Machine-learning estimates, not calculations

ML-estimated r²SCAN+rVV10 gives Pnma NiGe(001) on Pm-3m TiRe(110) a work of separation W_sep of 3.95 J/m².

ML-estimated r²SCAN+rVV10 gives Fm-3m Rb2TeCl6(111) on Fm-3m Li2S(111) a work of separation W_sep of 0.34 J/m².

ML-estimated r²SCAN+rVV10 predicts that P63/mmc TiSe(10-10) on Pm-3m LuPd(100) has a work of separation W_sep of 2.23 J/m².

ML-estimated r²SCAN+rVV10 gives tetragonal Mn2Au(110) deposited on wurtzite-derived Zn2PN3(100) (remark: this method failed a lab check: work of separation) a work of separation W_sep of 1.55 J/m².